ML estimates for materials that may not exist (not simulated directly).

We ran ML-r2SCAN+rVV10 on Sr2Mg3BiTeAsO4 (Cc) and found that its ΘD from the first moment of the phonon DOS is 477 K.
When AgMgInTe3 (Cm) is calculated with ML-r2SCAN+rVV10, the ΘD from the first moment of the phonon DOS is 233 K.
When barium fluorosilicate (BaSiF6) (R-3) is calculated with ML-DFT (r2SCAN), the ΘD from the first moment of the phonon DOS is 658 K.
We ran ML-DFT (r2SCAN) on Ba2ZnIrO6 (Fm-3m) and found that its ΘD from the first moment of the phonon DOS is 552 K.
We ran ML-DFT (r2SCAN) on Ba4MnAl2S6F4 (Cmce) and found that its ΘD from the first moment of the phonon DOS is 395 K.
We ran ML-DFT (r2SCAN) on Pd2Mn3 (P-3m1) and found that its ΘD from the first moment of the phonon DOS is 288 K.
We ran ML-r2SCAN+U on Mg3MnCr8O16 (P-4m2) and found that its ΘD from the first moment of the phonon DOS is 797 K.
We ran ML-DFT (r2SCAN) on La4Cu4O4Te3S (P4mm) and found that its ΘD from the first moment of the phonon DOS is 340 K.